Formula, Symmetry, Case, Theory, Remark, Result
HfOs on ZnO(0001), -, -, ML-r2SCAN with HSE06 band edges, this method failed a lab check, electron barrier -0.70 eV
Pt (001)/B-terminated ScB2 (11−21) stack, -, -, ML-r2SCAN+rVV10, this method failed a lab check, work of separation 4.94 J/m²
monolayer MoSe2 on PdBi2, -, -, ML-r2SCAN+rVV10 with HSE06 band edges, this method failed a lab check, electron barrier 0.39 eV
trigonal B3 Li2 Na1 O20, "P3m1, trigonal", -, ML-r²SCAN, -, estimated band gap 0.93 eV
t-ZrO2 (101) contacted by hexagonal Ta2AlC (0001), -, -, ML-r2SCAN+rVV10 with HSE06 band edges, this method failed a lab check, electron barrier 1.24 eV
1L-WSSe (Se side down) in contact with Pd (111), -, -, ML-r2SCAN+rVV10 with HSE06 band edges, this method failed a lab check, electron barrier 1.27 eV
MgPd7Au4, P4/mmm, -, ML-r²SCAN, -, plasma frequency 5.02 eV
(01-11) trigonal Ca2 O3 Sr1 surface, "P-3m1, trigonal", -, ML-r²SCAN, -, surface energy 0.93 J/m2
ScGe on N-terminated diamond(001), -, -, ML-r2SCAN with HSE06 band edges, this method failed a lab check, electron barrier 3.44 eV
SiNdS2, P63/mmc, "Si and Nd on each other's sites, charge: 0", ML-r²SCAN, -, energy to exchange two nearby atoms 3.26 eV
(021) orthorhombic La4 Pd1 Pt3 surface, "Pmm2, orthorhombic", -, ML-RPBE, -, adsorption energy of OH by RPBE -1.62 eV
cubic Au3 Co4 Pt15 Sn4 Y4, "P-43m, cubic", -, ML-r²SCAN, -, bulk modulus 167 GPa